Estimates, from a fitted model

Columns: ML-estimated transverse sound velocity [km/s]; ML-estimated Debye temperature θ_D [kelvin]; ML-estimated elastic modulus [gigapascals]
Sc2Zr3 (P6_3/mmc, #194): 2.56 284 87
Ag2Se0.25S0.75: 1.30 157 37.1
Cd0.99Pb0.01 (P63/mmc): 1.57 202 59
NbNiCu: 2.84 379 201
Na6WN4: 2.77 366 66
Ta2GeOs: 2.46 297 265
CsBr0.75Cl0.25: 1.43 151 21.6
Mg2Ge0.044Si0.396Sn0.55Bi0.01 (Fm-3m, #225): 3.51 413 87
ZrOFe: 3.52 462 229
B3SP4N9: 5.4 737 187
Ca3Zr3In2O12: 3.85 525 196
Ti0.25Mn0.75C0.97: 4.86 759 336
Ca2Mo12P7: 3.60 447 258
CrLiSe2: 2.52 286 79
KSbTe2 (Fm-3m): 1.69 165 34.7
LuHfBi: 1.71 178 94
Ag0.25Ge0.75: 2.12 258 79
Sm0.6La0.4Al2In2: 2.23 247 79
VSn3: 2.33 245 107
NiGaTe2: 1.78 193 51
YNa3S6B2: 2.56 291 41.0